crystal & space group & method & remark & result \\
\hline
monoclinic YP5 & P21/m, no. 11 & ML-r²SCAN & - & electronic permittivity by r2SCAN 11.3 \\
amorphous SiO2/HfO2 with an oxide layer of 50% Ag and 50% Mo & - & ML-r²SCAN & a learned potential made the glass; this method failed a lab check; the HfO2 is largely crystalline & threshold shift -0.678 V \\
amorphous Si67La20Mg13 oxide & - & an ML model of a learned potential & - & density 3.23 g/cm³ \\
cubic Li8Cu7CoAs8(100) slab & F-43m, no. 216 & ML-r²SCAN & - & work function 4.08 eV \\
Mg8Cu2Ag & P-31m & ML-r²SCAN & - & energy of formation -0.04 eV/atom \\
Be2GeO4 & Pmn21 & ML-r²SCAN & - & electronic permittivity by r2SCAN 3.14 \\
cubic Pt(111)/TiO2(100) (P42/mnm) Schottky contact & - & ML-r²SCAN+rVV10 with HSE06 band edges & this method failed a lab check & electron barrier 0.74 eV \\
rhombohedral Hf3B3N(02-21) slab & R-3m, no. 166 & ML-r²SCAN & - & adsorption energy of F by r2SCAN -2.86 eV \\
Mg6Te5O & C2/m & ML-r²SCAN & - & hole mass 0.55 m_e \\
tetragonal Mn7Zn2Cr2N7 & I-42d, no. 122 & ML-r²SCAN & - & plasma frequency 1.63 eV \\
Au(Zn) alloy at 850 K & - & ML-r²SCAN & - & free energy of segregation to grain boundaries -0.19 eV \\
Si/In0.125Al0.875P heterostructure, (001) orientation, at the in-plane lattice constant of InP & - & ML-HSE06 + spin-orbit coupling & this method failed a lab check & hole barrier from the first layer into the second 0.58 eV \\